Estimates, from a fitted model

compound | ML-estimated formation enthalpy [eV/atom]
Be2Si (space group Fm-3m), -0.08
calcium hydride fluoride (CaHF), -2.46
Zr0.96Tb0.04Ga0.56, -0.58
Eu2Zn17, -0.26
AlGe2Ti, -0.44
ITbTe, -1.60
Co2O8S3, -1.34
RbAlBr4, -1.69
PW5, -0.11
In2Ni, -0.20
EuS7Sc4, -2.24
Bi3Pt5, -0.18
MoN3Rb3 (space group Cc, no. 9), -0.45
FeNO3, -0.79
Al2H8Ni, -0.02
neodymium monosilicate (Nd2SiO5), -3.66
F7ScSi, -3.78
Y1.8Fe0.2O3 (space group C2/m, no. 12), -3.69
Cd3N2, 0.25
RbTbO2, -2.99
titanium diarsenide (TiAs2) (space group P63/mmc, no. 194), -0.71
BKN2Zn, -0.65
F11Na5Sc2, -3.58